Surrogate-model predictions for materials that may not exist

[ML-r2SCANh] triclinic ScBi₂₃Si₂O₄₀ (P1, no. 1): estimated energy band gap = 3.57 eV
[ML-r2SCAN] (100)-oriented monoclinic BaPdTe₂O₆ surface (C2/c, no. 15): valence band maximum below the vacuum level = 5.01 eV
[ML-r2SCAN] orthorhombic Zn₂CoMn₃As₃ (Amm2, no. 38): Drude plasma frequency = 2.13 eV
[ML-r2SCAN] (111)-oriented triclinic InSe₃ surface (P1, no. 1): surface energy per unit area = 0.18 J/m^2
[ML-r2SCAN+rVV10] K(110) on BaF2(110) (fluorite structure) (remark: this method failed a lab check): work of interfacial separation per unit area = 0.29 J/m^2
[ML-r2SCAN+rVV10] amorphous Sn41Zn36Ga23 oxide (remark: a learned potential made the glass): elastic modulus = 117 GPa
[ML-r2SCAN] monoclinic V₂Al₃NbBeO₁₀ (P2₁, no. 4): hole effective mass = 11.6 m₀
[ML-HSE06, on the structure from r2SCAN+rVV10] monoclinic Ga₂CaAs₂ (P2₁/c, no. 14): optical dielectric constant ε∞ calculated with HSE06 = 11.3
[ML-r2SCAN+rVV10] (100)-oriented tetragonal Ir₂SrGe₂ surface (P4/nmm, no. 129): vacuum work function = 3.89 eV
[ML-HSE06] glassy Sb₂₃Ge₁₂Te₅₆S₉ (remark: a learned potential made the glass): estimated bandgap without tail states = 1.33 eV
[ML-PBEsol+U] orthorhombic Ag₂MnCeB₄NO₈ (Pmc2₁, no. 26) (remark: without LO-TO splitting): ω_max(Γ) = 1409 1/cm
[ML-r2SCAN+rVV10 with HSE06 band edges] orthorhombic nickel monosilicide (001)/tetragonal Ga₂AsP(100) [zincblende (110)] interface (remark: this method failed a lab check): electron barrier height = 1.19 eV
[ML-r2SCAN] rhombohedral CoRbSe₂ (R-3m, no. 166): εs = 12.6
[ML-r2SCAN+rVV10] glassy 38Ga₂O₃-33Li₂O-29In₂O₃ (mol%) (remark: a learned potential made the glass): mass per unit volume = 5.15 g/cm^3
[ML-r2SCAN+U+rVV10] MnSn2(LuO3)2 (C2/m): hole effective mass = 1.46 m₀
[ML-r2SCAN] orthorhombic TiLu₂O₅ (Cmcm, no. 63): clamped-ion dielectric permittivity ε(∞) = 4.18
[ML-r2SCAN] Au, single tantalum impurity atom: ΔH_sol (elemental solute reference) = 0.41 eV
[ML-r2SCAN+rVV10] glassy Sb₈Se₇₈S₁₄ (remark: a learned potential made the glass): elastic modulus = 12.3 GPa
[ML-r2SCAN with HSE06's shift] glassy Zn₁₀As₄Se₆₁Te₂₅ (remark: a learned potential made the glass; this method failed a lab check): estimated E_Tauc = 0.96 eV
[ML-r2SCAN] Ni2IrZn4 (I4/mmm): B0 = 158 GPa
[ML-r2SCAN] Na2Pt3ZnGe4 (Cmm2): formation energy per atom = -0.43 eV per atom
[an ML model of a dielectric-dependent hybrid + SOC] Ca₀.₅Sr₀.₅SnO₃–SrSn₀.₂₅Hf₀.₇₅O₃ heterointerface, coherently strained to (001)-oriented PbTiO₃ (remark: this method failed a lab check): Ev(Sr₀.₅Ca₀.₅SnO₃) - Ev(SrHf₀.₇₅Sn₀.₂₅O₃) = -0.17 eV
[ML-HSE06] triclinic Ga₆In₃YTb₂C₉ (P-1, no. 2) (remark: without LO-TO splitting): ω_max(Γ) = 1019 1/cm
[ML-r2SCAN+rVV10] Ga2MgUTe4 (P2/m): formation energy per atom = -0.66 eV per atom
[ML-r2SCAN+rVV10] (100)-oriented monoclinic Sr₆Sb₃As surface (P2₁/c, no. 14), from the bulk band edges: valence band maximum below the vacuum level = 3.38 eV
[ML-r2SCAN] triclinic MoCd₂SiN₄ (P1, no. 1): formation energy per atom = -0.39 eV per atom
[ML-r2SCAN+U] rhombohedral La₃AsO₆ (R-3, no. 148): elastic shear modulus = 34.1 GPa
[ML-HSE06] AgCu2NbSe4 (P-42m): formation energy per atom = -0.62 eV per atom
[ML-HSE06 + SOC] In0.25Ga0.75As0.375P0.625/In0.1875Ga0.8125As on InP(001) (remark: this method failed a lab check): Ev(In₀.₂₅Ga₀.₇₅As₀.₃₇₅P₀.₆₂₅) - Ev(In₀.₁₈₇₅Ga₀.₈₁₂₅As) = -0.14 eV
[ML-r2SCAN and r2SCAN+rVV10] triclinic Ag₃CuSc₃LaS₁₂ (P1, no. 1): clamped-ion dielectric permittivity ε(∞) = 8.7
[an ML model of a learned potential] glassy Ga₁₂Te₅S₈₃: density (d) = 2.56 g/cm^3
[an ML model of the study of adsorption in HSE06 (starting from r2SCAN's structures)] (110)-oriented orthorhombic HfIn₂CdP₄ surface (Pmn2₁, no. 31): HSE06 adsorption energy of O = 0.65 eV